Estimates for ideal, clean interfaces

Q: What does ML-estimated r2SCAN+rVV10 give for Ta2B(001) on ZnSe(110) (remark: this method failed a lab check: work of separation)?
A: The work of interfacial separation is 2.31 J/m².

Q: What does ML-estimated r2SCAN+rVV10 give for MoP(10-11) on ZrB2(10-11)?
A: The work of interfacial separation is 3.5 J/m².

Task: estimate the ML-estimated r2SCAN+rVV10 result for Fe3Al(110) on ZrSi2(021).
Answer: work of interfacial separation 3.18 J/m²

Task: estimate the ML-estimated r2SCAN+rVV10 result for Pnma TiSi(110) on R-3m RbLuO2(10-14) (remark: this method failed a lab check: work of separation).
Answer: work of interfacial separation 1.23 J/m²

Task: estimate the ML-estimated r2SCAN+rVV10 result for P6/mmm TaB2(0001) on Fm-3m HfO2(111) (remark: this method failed a lab check: work of separation).
Answer: work of interfacial separation 1.75 J/m²

Task: estimate the ML-estimated r2SCAN+rVV10 result for Fm-3m Cu(111) on Fm-3m Pd(110).
Answer: work of interfacial separation 3.46 J/m²

Q: What does ML-estimated r2SCAN+rVV10 give for LaS(100) on Ge(111) (remark: this method failed a lab check: work of separation)?
A: The work of interfacial separation is 1.72 J/m².

Task: estimate the ML-estimated r2SCAN+rVV10 result for P3121 IrGe4(10-11) on Pm-3m Sc3InN(100).
Answer: work of interfacial separation 2.62 J/m²